Values estimated by a neural network for known or invented materials (not first-principles results).

- AlGaBi₄SbAsO₁₂ (P2₁/c): ML-r2SCAN+U zero-point vibrational energy 60.4 meV/atom
- CsDyZnTe3 (Cmcm): ML-r2SCAN+rVV10 zero-point vibrational energy 17.8 meV/atom
- K8HfP4 (Fd-3m): ML-r2SCAN+rVV10 zero-point vibrational energy 25.7 meV/atom
- Be₂Sn₂As₃P (C2): ML-DFT (r2SCAN) zero-point vibrational energy 47.1 meV/atom
- V₄MoS₈ (P6₃/mmc): ML-r2SCAN+rVV10 zero-point vibrational energy 52.6 meV/atom
- AlRhO₃ (R3̄): ML-DFT (r2SCAN) zero-point vibrational energy 83 meV/atom
- MgSnBF₇ (C2/m): ML-DFT (r2SCAN) zero-point vibrational energy 66.2 meV/atom
- ZrB₁₂ (Fm3̄m): ML-DFT (r2SCAN) zero-point vibrational energy 118 meV/atom
- Ca₆Co(CN₂)₂N₃ (Cm): ML-DFT (r2SCAN) zero-point vibrational energy 77 meV/atom
- Y₄MnPd₁₂ (Im3̄m): ML-DFT (r2SCAN) zero-point vibrational energy 23.3 meV/atom
- Sr6CaGe(BO3)6 (R-3): ML-DFT (r2SCAN) zero-point vibrational energy 89 meV/atom
- CaGe(BO3)2 (R-3): ML-DFT (r2SCAN) zero-point vibrational energy 103 meV/atom